These calculated values have been blurred a little, so none is exact.

As for B migration by the interstitial mechanism in HfO2 (Pca21, polar orthorhombic, charge -1), the Em (3D, upper bound) with approximate DFT-r2SCAN comes out at 1.9 eV.
With exchange and correlation described by approximate DFT-r2SCAN, the interfacial interstitial energy relative to the main interface site for the GaAs/Ge(110) heterojunction with F incorporated interstitially at the interface (incorporated dose: 1.46x10^14 at/cm2) is about -0.01 eV.
Method: approximate DFT-r2SCAN; property: segregation energy relative to bulk silicon; structure: In in place of Ge or Si at the interface of Si0.75Ge0.25 on Si(001) (1.69×10¹⁴ per cm²) (remark: the alloy is an ordered stand-in); value: -0.2 eV.
Q: What is the approximate r2SCAN+rVV10 with HSE06 band edges CBO (MoSTe − PdSe2) for a MoSTe/PdSe2 van der Waals heterostructure? A: about 0.30 eV.
When H in an interstitial position next to a B-on-C substitution in 3C-SiC is treated with approximate DFT-HSE06, the binding energy of the complex (energy released on pairing) for neutral pair from neutral constituents is 3.2 eV.
The predicted binding energy of the complex (energy released on pairing) for (La_Zr–H_i) (q = +1) from La_Zr (q = 0) + H_i (q = +1) for La on Zr's site next to interstitial H in monoclinic ZrO2 (P21/c), using approximate PBE0, is about 0.42 eV.
The approximate DFT-r2SCAN data give the binding energy of the complex (energy released on pairing) for (Sr_Hf–Y_Zr) (q = -1) from Sr_Hf (q = 0) + Y_Zr (q = -1) for an Y-on-Zr substitution next to a Sr-on-Hf substitution in monoclinic ordered Hf0.5Zr0.5O2 (Pc, ordered arrangement of the alloy atoms) as -0.2 eV.
The energy for N-site substitution in the second GaN atomic layer with respect to the main interfacial site for Se in place of N at the interface of AlN on GaN(0001) (2.85×10¹⁴ per cm²), according to approximate DFT-HSE06, is about 0.08 eV.
For a system consisting of a GeH/MgPSe3 van der Waals heterostructure (remark: this method failed a lab check: barrier for holes), the approximate r2SCAN+rVV10 with HSE06 band edges VBO (MgPSe3 − GeH) is -1.5 eV.
For F in an interstitial position next to a B-on-Si substitution in 4H-SiC (remark: B_Si–F_i can rearrange into a lower defect), the metastable acceptor ionization energy (-1/0) expected from approximate DFT-HSE06 is about 3.54 eV.
The short answer is that the approximate DFT-r2SCAN energy to transfer the dopant from the GaAs interior to the interface for O as an interstitial at the interface of GaAs on Ge(110) (1.46×10¹⁴ per cm²) is -0.67 eV.
